Surrogate-model predictions

When Ti₂C(110) deposited on Au(110) is calculated with ML-predicted r²SCAN+rVV10, the interface separation energy is 4.4 J/m^2.
When CaAg(010) deposited on FeCo(110) is calculated with ML-predicted r²SCAN+rVV10, the interface separation energy is 2.3 J/m^2.
We ran ML-predicted r²SCAN+rVV10 on NbRu(101) deposited on ZrAl₃(001) and found that its interface separation energy is 4 J/m^2.
When P42/nmc HfO2(100) on R-3 ZnTiO3(10-14) is calculated with ML-predicted r²SCAN+rVV10, the interface separation energy is 2.1 J/m^2.
When Pnma HfSi(210) on Cmcm InPO4(011) is calculated with ML-predicted r²SCAN+rVV10 (remark: this method failed a lab check: work of separation), the interface separation energy is 1.8 J/m^2.
When Pm-3m Mg3NF3(100) on I4/mmm Ba3In2O6(001) is calculated with ML-predicted r²SCAN+rVV10, the interface separation energy is 2.1 J/m^2.
When Fddd TiSi2(010) on Fm-3m HfC(100) is calculated with ML-predicted r²SCAN+rVV10, the interface separation energy is 2.2 J/m^2.
When R-3c NdAlO3(11-20) on Cc Cu2SnS3(010) is calculated with ML-predicted r²SCAN+rVV10, the interface separation energy is 1 J/m^2.
When LaGa₂(101̄1) deposited on Cu₂HgSiTe₄(110) is calculated with ML-predicted r²SCAN+rVV10 (remark: this method failed a lab check: work of separation), the interface separation energy is 1.4 J/m^2.
We ran ML-predicted r²SCAN+rVV10 on TiSi(110) deposited on Ti₅Si₃(101̄0) and found that its interface separation energy is 4.3 J/m^2.
When NbO(100) deposited on Bi₂Se₃(0001) is calculated with ML-predicted r²SCAN+rVV10 (remark: this method failed a lab check: work of separation), the interface separation energy is 2.4 J/m^2.
When F-43m BP(110) on P21/m HfSe3(001) is calculated with ML-predicted r²SCAN+rVV10, the interface separation energy is 0.2 J/m^2.
We ran ML-predicted r²SCAN+rVV10 on MnSb(101̄0) deposited on ScGe(111) and found that its interface separation energy is 1.6 J/m^2.
We ran ML-predicted r²SCAN+rVV10 on I4/mmm In(101) on F-43m BP(110) (remark: this method failed a lab check: work of separation) and found that its interface separation energy is 1.3 J/m^2.
When Ti₃SiC₂(0001) deposited on SrSb₂O₆(112̄0) is calculated with ML-predicted r²SCAN+rVV10 (remark: this method failed a lab check: work of separation), the interface separation energy is 5.1 J/m^2.
When Pm-3m CoAl(110) on P-3m1 Ta2C(0001) is calculated with ML-predicted r²SCAN+rVV10, the interface separation energy is 5 J/m^2.